Machine-learning estimates for possibly hypothetical materials (not first-principles results).

| Crystal | Space group | Theory | Predicted VBM–CBM gap [eV] |
|---|---|---|---|
| La2O2(CO3) | Pm | ML-HSE06 | 5.60 |